Approximate values from a learned model for possibly hypothetical materials (not first-principles results)

Crystal; Method; Remark; Valence band offset (Si0.84375Ge0.15625 relative to Si0.53125Ge0.46875) [eV]
Si0.84375Ge0.15625/Si0.53125Ge0.46875 on Si0.75Ge0.25(001); ML-HSE06 + spin-orbit coupling; this method failed a lab check; -0.28